Estimates from a network trained on simulations.

We ran ML-r2SCAN+rVV10 with HSE06 band edges on F on Te's site in InSiTe (space group R-3m) (in the growth that favours it most) (remark: further charges may be stable) and found that its formation energy with Fermi level in mid gap is 1.20 eV.
When the As(011̄2)/monolayer phosphorene junction is calculated with ML-r2SCAN+rVV10, the unrelaxed work of separation is 0.39 J/m².
We ran an ML model of a dielectric-dependent hybrid with spin–orbit coupling on Sr₀.₅Ba₀.₅ZrO₃/Y₀.₅Bi₀.₅Sc₀.₂₅Lu₀.₇₅O₃ on a (001) KTa₀.₇₅Nb₀.₂₅O₃ substrate (remark: this method failed a lab check) and found that its hole barrier from the first layer into the second is -1.60 eV.
When the (211) surface of TaW₂Mo₈ (space group I4̄, tetragonal) is calculated with ML-r²SCAN, the adsorption energy of N by r2SCAN is -2.24 eV.
We ran ML-r2SCAN+U on FeBPO (space group Pmc21) (remark: without LO-TO splitting) and found that its highest zone-center phonon is 923 cm-1.
We ran ML-r²SCAN on Zn12SnSi5O24 (space group P1) and found that its mean lattice thermal conductivity with one isotope of each element at 300 K by the Boltzmann equation in r2SCAN is 6.5 W/(m K).
When Hf₃Zr₃NiSn₂ (space group P6̄2m, hexagonal) is calculated with ML-r²SCAN, the plasma frequency is 3.55 eV.
We ran ML-HSE on Ra₃Ta₂VO₉ (space group P3̄m1, trigonal) and found that its predicted band gap is 2.16 eV.
We ran ML-r2SCAN+rVV10 on a learned potential's paths on vacancy-mediated Fe self-diffusion in FeIn₂Te₄ (space group I4̄, tetragonal) (ion charge: 2, path: the easiest) and found that its migration barrier is 1.15 eV.
We ran ML-r²SCAN on the (112) surface of KInTe2 (space group P-4m2) and found that its ionization potential is 4.94 eV.
When RbBiHf₂Se₆ (space group P3̄1m, trigonal) is calculated with ML-r2SCAN+rVV10, the shear modulus is 14.7 GPa.
When RbSbF4 (space group Ama2) is calculated with ML-r²SCAN, the hole mass is 6.2 m_e.